Machine-learning estimates, not calculations

compound & functional & remark & work of separation per unit area [J/m²] \\
\hline
Fm-3m Ca (100) on R-3m Ti$_5$Al$_2$C$_3$ (0001) & estimated r²SCAN+rVV10 & - & 1.94 \\
Im-3m Cr (100) on P4$_2$/mnm SnO$_2$ (110) & estimated r²SCAN+rVV10 & this method failed a lab check: work of separation & 2.43 \\
P4/mbm Ta3B2(110) on Fm-3m HgPo(100) & estimated r²SCAN+rVV10 & - & 2.78 \\
I4/mmm SrGa$_4$ (101) on P6$_3$/mmc Nb$_2$AlC (0001) & estimated r²SCAN+rVV10 & - & 3.53 \\
Pmmn Cu$_3$Al (001) on Cmcm Ca$_3$VN$_3$ (001) & estimated r²SCAN+rVV10 & this method failed a lab check: work of separation & 1.98 \\
P2$_1$/m ZrTe$_3$ (001) on Pm-3m BaZrO$_3$ (100) & estimated r²SCAN+rVV10 & this method failed a lab check: work of separation & 0.46 \\
Pm-3m TbZn (111) on Cmc2$_1$ Al$_4$CO$_4$ (110) & estimated r²SCAN+rVV10 & this method failed a lab check: work of separation & 2.19 \\
I4/mmm NbPd$_3$ (112) on R-3c InF$_3$ (01-12) & estimated r²SCAN+rVV10 & this method failed a lab check: work of separation & 1.72 \\
Pm-3m RuAl(110) on I-42d CuInSe2(110) & estimated r²SCAN+rVV10 & this method failed a lab check: work of separation & 1.9 \\
I-42m Cu2HgSiTe4(110) on I-42m Cu2CdGeTe4(110) & estimated r²SCAN+rVV10 & - & 1.15 \\
Pm-3m AuZn(110) on Pm-3m Sc3InN(110) & estimated r²SCAN+rVV10 & - & 2.54 \\
Pm-3m HfIr$_3$ (100) on Cmce Ba$_2$PdF$_6$ (100) & estimated r²SCAN+rVV10 & this method failed a lab check: work of separation & 1.8 \\
I4$_1$md NbAs (001) on Pbam Ti$_9$Se$_2$ (010) & estimated r²SCAN+rVV10 & - & 3.66 \\
Pm-3m PbTiO$_3$ (110) on P-3m1 SnS$_2$ (0001) & estimated r²SCAN+rVV10 & - & 0.33 \\
Fd-3m NdMg$_2$ (110) on P-3m1 HfS$_2$ (0001) & estimated r²SCAN+rVV10 & this method failed a lab check: work of separation & 1.42 \\
Fm-3m Rb2SnCl6(110) on I4/mcm CsN3(110) & estimated r²SCAN+rVV10 & - & 0.12 \\